Estimates, from a fitted model

Each compound, then its ML-estimated band gap [eV]
AlCs₂F₃O₄Te | 4.7
Ca0.85Ba0.15CrO4 | 2.6
Al₀.₁₆Ga₀.₈₄As₀.₇P₀.₃ | 1.9
Ba3P0.75V2.25ClO10 | 3.2
V₀.₉₉P₀.₀₁O₂ | 0.58
KMgAgGeS4 | 2.8
Co0.26Ni0.74TiO3 | 2.3
GaGeSe₃ | 1.9
Ce₂EuSe₄ | 1.5
Tl₂Fe₀.₆Hg₂.₄Se₄ | 1.1
CsFeIr₂O₆ | 0.63
Na₂.₄₈Ba₀.₅₂CdSb₂ | 0.63
Cs4Al4Si19 | 1.2
MgGe₀.₉₅W₀.₀₅N₂ | 3.8
In0.54Ga0.46P (F-43m) | 1.9
Na₀.₀₂Li₁.₉₈CdSiS₄ | 3.7
AgCuHgSe₄Sn | 0.61
BaSe₄Y₂ | 2.3
GaNaS₂ | 3.6
AsBi₆K₄LiS₁₄ | 1.4
LiCo₀.₉₈Cd₀.₀₂O₂ | 1.9
Ag₂CuO₆Si₂ | 2.6
GeSe₄Zn₂ | 2.1
GaN₀.₇P₀.₃ | 2.2
Cu₂EuO₁₀Sm₂Sr₄ | 2.6
AgPb2PO4 | 3.0
FeGeAs2 | 0.44
CrHg₅O₈ | 2.2
Ge₀.₉₆Ta₀.₀₄P | 1.0
H₂I₃LiO₉ (P1) | 4.1
CaTb₀.₁Ge₀.₉P₂O₈ | 6.2
LiRbCdS2 | 2.9